Surrogate-model predictions

estimated r2SCAN+rVV10 gives a HfPdSn(100)/AgScO₂(011̄2) stack a work of separation of 1.97 J/m².

estimated r2SCAN+rVV10 predicts that a bismuth oxychloride (001)/zinc gallium selenide (100) stack has a work of separation of 0.17 J/m².

estimated r2SCAN+rVV10 gives a TiIr₃(110)/RbSmO₂(101̄4) stack (remark: this method failed a lab check: work of separation) a work of separation of 1.54 J/m².

estimated r2SCAN+rVV10 gives a chromium dioxide (100)/nickel carbide (101̄4) stack a work of separation of 2.47 J/m².

estimated r2SCAN+rVV10 predicts that Pnma Ni2Si(100) on I222 Ag2BaSnS4(001) (remark: this method failed a lab check: work of separation) has a work of separation of 1.78 J/m².

estimated r2SCAN+rVV10 gives a nickel antimonide (101̄0)/tungsten carbide (101̄0) stack a work of separation of 1.42 J/m².

estimated r2SCAN+rVV10 gives a titanium dioxide (100) [P4₂/mnm]/aluminum tantalate (010) stack a work of separation of 1.09 J/m².

estimated r2SCAN+rVV10 gives a BaAgP(0001)/barium sulfide (100) stack a work of separation of 0.43 J/m².

estimated r2SCAN+rVV10 gives P-6m2 TaN(10-10) on F-43m CdS(110) (remark: this method failed a lab check: work of separation) a work of separation of 0.46 J/m².

estimated r2SCAN+rVV10 predicts that a vanadium(100)/scandium monoselenide (100) stack has a work of separation of 1.87 J/m².

estimated r2SCAN+rVV10 predicts that a magnesium iodide (0001)/lanthanum oxybromide (001) stack has a work of separation of 0.16 J/m².

estimated r2SCAN+rVV10 predicts that a titanium cobalt antimonide (110)/beryllium selenide (110) stack has a work of separation of 0.95 J/m².

estimated r2SCAN+rVV10 predicts that a palladium(111)/body-centered cubic tungsten(110) stack has a work of separation of 5.31 J/m².

estimated r2SCAN+rVV10 gives Pnma LaScO3(100) on F-43m TiCoSb(110) a work of separation of 2.26 J/m².

estimated r2SCAN+rVV10 predicts that Fm-3m CaF2(111) on Fm-3m LiBr(110) has a work of separation of 0.34 J/m².

estimated r2SCAN+rVV10 gives a CuMnAs(100)/silver indium oxide (112̄0) stack (remark: this method failed a lab check: work of separation) a work of separation of 1.84 J/m².

estimated r2SCAN+rVV10 gives a titanium ditelluride (0001)/tungsten disilicide (110) stack a work of separation of 1.05 J/m².

estimated r2SCAN+rVV10 predicts that a SrNb₆O₁₆(010)/bismuth tetratitanate (100) stack has a work of separation of 0.9 J/m².

estimated r2SCAN+rVV10 gives a cobalt disilicide (110)/zirconium diboride (101̄1) stack a work of separation of 3.66 J/m².

estimated r2SCAN+rVV10 gives a praseodymium hexaboride (111)/ruthenium diphosphide (001) stack (remark: this method failed a lab check: work of separation) a work of separation of 2.23 J/m².

estimated r2SCAN+rVV10 predicts that a platinum monogermanide (001)/platinum diphosphide (100) stack (remark: this method failed a lab check: work of separation) has a work of separation of 2.27 J/m².

estimated r2SCAN+rVV10 predicts that P-6m2 MoC(11-20) on Fm-3m LiI(111) (remark: this method failed a lab check: work of separation) has a work of separation of 0.87 J/m².

estimated r2SCAN+rVV10 predicts that a copper(111)/Pt₂Te₃(0001) stack has a work of separation of 1.39 J/m².

estimated r2SCAN+rVV10 gives an YCu₅(101̄0)/MgPd(100) stack a work of separation of 3.5 J/m².